Estimated by a model fitted to DFT

formula & functional & remark & ideal work of separation [J/m^2] \\
\hline
hexagonal NiSb(0001) on top of rhombohedral Ni3C(01-12) & ML-predicted r2SCAN+rVV10 & - & 4.03 \\
cubic Ti2C(110) on top of hexagonal NaO(10-10) & ML-predicted r2SCAN+rVV10 & this method failed a lab check: work of separation & 3.31 \\
tetragonal TaMoN(001) on top of tetragonal VNi3(001) & ML-predicted r2SCAN+rVV10 & - & 3.15 \\
trigonal MgBr2(0001) on top of rock-salt CdO(100) & ML-predicted r2SCAN+rVV10 & - & 0.34 \\
cubic SrTl(111) on top of rhombohedral NiCl2(0001) & ML-predicted r2SCAN+rVV10 & this method failed a lab check: work of separation & 0.51 \\
hexagonal Nb2AlC(0001) on top of scheelite-type SrZnF4(101) & ML-predicted r2SCAN+rVV10 & this method failed a lab check: work of separation & 1.97 \\
Pbam Bi2Al4O9(100) on Cmc21 BaZnF4(010) & ML-predicted r2SCAN+rVV10 & - & 0.59 \\
orthorhombic ScGe(111) on top of bcc Na(110) & ML-predicted r2SCAN+rVV10 & - & 0.86 \\